CsRbTlP (Pmm2)
functional: ML-r2SCAN+rVV10
effective mass of a hole (m*$_{h}$): 0.86 m0

La$_{6}$AgIn$_{3}$S$_{14}$ (Cmcm)
functional: ML-r2SCAN
B$_{0}$: 62 GPa

BiBrCl$_{2}$ (Cm), (1 1 1) slab, from the bulk band edges
functional: ML-HSE06
ionization potential (IP): 7.85 eV

Ca$_{2}$Si$_{3}$O$_{8}$ (C2/m), (1 0 0) slab, from the bulk band edges
functional: ML-HSE06
ionization potential (IP): 3.91 eV

InGa3O6 (R3)
functional: ML-r2SCAN
high-frequency dielectric constant ε$_{∞}$ (r2SCAN): 4.15

β-Al$_{1.5}$In$_{0.5}$O$_{3}$/β-Al$_{0.5}$Ga$_{1.5}$O$_{3}$ heterojunction on β-Al$_{0.75}$In$_{0.5}$Ga$_{0.75}$O$_{3}$(010)
functional: an ML model of a dielectric-dependent hybrid + SOC
remark: this method failed a lab check
VBM of β-Al$_{1.5}$In$_{0.5}$O$_{3}$ relative to β-Al$_{0.5}$Ga$_{1.5}$O$_{3}$: -0.36 eV

Cs$_{2}$KZrTeBrF$_{4}$ (I4mm)
functional: ML-r2SCAN
shear modulus of elasticity: 8.3 GPa

Si-terminated 312 MAX-structured Ti$_{3}$SiC$_{2}$(0001) with a Ru(0001) overlayer
functional: ML-r2SCAN+rVV10
remark: this method failed a lab check
ideal work of separation (W$_{sep}$): 4.85 J m⁻²